Estimates, from a fitted model

For each compound: ML-estimated band gap [electron-volts]; ML-estimated Young modulus [GPa]; ML-estimated melting point [K]; ML-estimated thermal conductivity [W/mK]; ML-estimated characteristic Debye temperature [K]
Ni0.0776Pt0.8924S2, 0.8 90 1300 40.0 259
Zn3B1.7Sc0.3O6, 3.3 121 1500 4.58 468
In0.12Ga1.88O3, 4.8 211 1900 8.2 535
Fe2Se3O12, 2.4 74 920 4.11 367
Lu0.85Gd0.15VO4, 3.7 141 2000 6.7 401
Yb1.6Sc0.4Te5O13, 3.1 75 1200 1.76 286
NaBi3(ClO2)2, 3.1 58 1000 1.08 215
NaAg0.6Cu0.4SnSe3, 1.4 30.7 840 0.438 173